Machine-learning estimates for known or invented materials (not first-principles results).

Calculations on bilayer Cu2PS2 with ML-r²SCAN+rVV10 (remark: this method failed a lab check) yield a reversible work of separation per unit interface area of 0.366 J m⁻².